Machine-learning estimates, not calculations

With surrogate r²SCAN+rVV10, we obtain for I4/mmm Tb2O2Te(102) on P-3m1 Ag2BaS2(0001) a work of separation of 0.82 J/m².
Calculations on the H-phase Ti2AlN(0001)/orthorhombic Ag2BaSnS4(100) interface with surrogate r²SCAN+rVV10 (remark: this method failed a lab check: work of separation) yield a work of separation of 2.93 J/m².